crystal	space group	system	method	remark	result
non-crystalline Ge23Sb28Te19Se30	-	-	ML-r²SCAN+rVV10	a learned potential made the glass	modulus of elasticity 24.3 GPa
LiScGeO4	Pnma	(010) surface, from the bulk band edges	ML-hybrid DFT (HSE06)	-	ionization potential 8.16 eV